A fitted model's guesses for possibly hypothetical materials.

compound & space group & system & theory & remark & result \\
\hline
tetragonal CuThO₂Br & P4/mmm & - & ML-r2SCAN & - & distance to the next conduction band of its spin 0.45 eV \\
tetragonal La₄Cu₄O₄SeS₃ & P4mm & - & ML-r2SCAN & - & largest longitudinal d 1.5 pC/N \\
tetragonal Sr₂MgPt₄As₃ & P4̄m2 & - & ML-r2SCAN & - & rms Fermi velocity 4.98 ×10⁵ m/s \\
rhombohedral TlYS₂ & R3̄m & absolute temperature 300 K & ML-r2SCAN+rVV10 & - & isochoric heat capacity 1.52 MJ/(m³ K) \\
tetragonal LaCeOs₂P₂S₂ & P4mm & - & ML-r2SCAN & - & states at Fermi level 0.348 per eV per atom \\
Pd(111)–Si-terminated Ti₃SiC₂(0001) interface & - & - & ML-r2SCAN+rVV10 & this method failed a lab check & contact angle 0 degrees \\
tetragonal Y₄Ta₅GaSb₁₆Ir₂ & P4/mmm & - & ML-r2SCAN & - & permittivity at 633 nm (ε1) 7.0 \\
Sr2SnSb2 & C2 & - & ML-r2SCAN+rVV10 & - & elastic constant (C33) 62 GPa \\